# Approximate values from a learned model for possibly hypothetical materials (not simulated directly)

| formula | space group | system | functional | remark | result |
|---|---|---|---|---|---|
| film of Ni(111) on Nb2O5(100) (B-type pentoxide structure) | - | - | ML-r2SCAN+rVV10 with HSE06 band edges | - | n-SBH 0.5 eV |
| monolayer SnSe on TiSe2 | - | - | ML-r2SCAN+rVV10 with HSE06 band edges | this method failed a lab check | n-SBH 1.5 eV |
| Sb2TeSe2(0001) (R3m)/SnO2(101) (P4_2/mnm) junction | - | - | ML-r2SCAN+rVV10 with HSE06 band edges | - | Ev(Sb2TeSe2) - Ev(SnO2) 2.7 eV |
| Y2Pt(102) slab | #62 | - | ML-r2SCAN | - | surface energy 1.2 J/m² |
| Ga0.875In0.125As/Al0.0625In0.9375P, strained to GaAs (001) | - | - | ML-HSE06 with spin–orbit coupling | this method failed a lab check | Ec(In0.9375Al0.0625P) - Ec(In0.125Ga0.875As) 0.1 eV |
| Y2ZrCo4Ge3 | #115 | - | ML-r2SCAN | - | elastic shear modulus 59 GPa |
| Sn2BiTe3P3Se6 | #160 | - | ML-r2SCAN+rVV10 | - | bulk modulus 26 GPa |
| P3121 GeO2(10-11) on P42/mnm GeO2(110) | - | - | ML-r2SCAN+rVV10 | this method failed a lab check | interface separation energy 1.3 J/m² |
| PtSi on an AlN(000-1) substrate | - | - | ML-r2SCAN | - | γ_int 1.5 J/m² |
| CaSnO3/PbSn0.5Zr0.5O3, strained to KTaO3 (001) | - | - | an ML model of a dielectric-dependent hybrid with spin–orbit coupling | this method failed a lab check | Ev(CaSnO3) - Ev(PbZr0.5Sn0.5O3) -1.4 eV |
| Rb2Si2O5 | #15 | neutral O vacancy, O-rich regime | ML-r2SCAN | - | ΔEf 5.6 eV |
| NaSbS6 | #9 | - | ML-r2SCAN | - | predicted bandgap 2.0 eV |
| β-Al0.5In0.25Ga1.25O3/β-Ga1.25Al0.75O3, strained to β-Al0.5Ga1.5O3 (010) | - | - | an ML model of a dielectric-dependent hybrid with spin–orbit coupling | this method failed a lab check | Ev(β-Al0.5In0.25Ga1.25O3) - Ev(β-Al0.75Ga1.25O3) 0.1 eV |
| ZnSb2F12 | #2 | - | ML-HSE06 | - | high-frequency dielectric constant 2.2 |
| amorphous Ta64Nb22La14 oxide | - | - | ML-r2SCAN+rVV10 | a learned potential made the glass | per-atom formation energy -3.1 eV atom⁻¹ |
| a-Al2O3 with a crystalline Sc metal gate | - | - | ML-r2SCAN | a learned potential made the glass | rigid work of separation 4.7 J/m² |
| MgSnAsP | #24 | As vacancy | ML-HSE06 | further charges may be stable | (-/0) charge transition level above the VBM 0.9 eV |
| MgSiO3 | #15 | Bi at the O position | ML-HSE06 | further charges may be stable | (-/0) charge transition level above the VBM 4.3 eV |
| Mg2ScAlGa2Cu2 | #216 | - | ML-r2SCAN | - | elastic shear modulus 44 GPa |
| Sn | #194 | aluminum dissolved at low concentration | ML-r2SCAN+rVV10 | - | enthalpy of solution from the pure element 0.5 eV |
| crystalline Mo3Zn on amorphous HfO2 | - | - | ML-r2SCAN | a learned potential made the glass; this method failed a lab check | effective work function 4.0 eV |
| CaZnGa2Ge | #36 | - | ML-r2SCAN | - | elastic shear modulus 33 GPa |
| Cr3Zr on amorphous Al2O3 | - | - | ML-r2SCAN | a learned potential made the glass | rigid work of separation 3.0 J/m² |
| Na6Te3Ge34 | #166 | - | ML-HSE06 | - | predicted bandgap 0.5 eV |